| compound | space group | system | functional | remark | result |
|---|---|---|---|---|---|
| SiS | Cmc21 | - | ML-r2SCAN+rVV10 | - | mean electron effective mass 0.39 electron masses |
| MgTe0.5S0.5/Hg0.3125Zn0.6875S0.5Se0.125Te0.375 grown on InP(001) | - | - | ML-HSE06 with spin–orbit coupling | this method failed a lab check | electron barrier from the first layer into the second -1.22 eV |
| Tb3O4F | C2/c | (111) surface | ML-r2SCAN | 4f levels left out | ionization potential 5.79 eV |
| crystalline HfYN2 on amorphous Al2O3 | - | - | ML-r2SCAN | a learned potential made the glass | unrelaxed work of separation 1.72 J/m² |
| TlSrSBr | R3m | - | ML-r2SCAN+rVV10 | - | mean electron effective mass 0.75 electron masses |
| ScIr8 | I4/mmm | - | ML-r2SCAN+rVV10 | - | formation energy -0.27 eV per atom |
| Rb4LiAsPbCl6 | P21/m | - | ML-HSE06 | - | predicted band gap 2.03 eV |
| Zr5Sn3Si | P3 | - | ML-r2SCAN+rVV10 | - | predicted band gap 0.00 eV |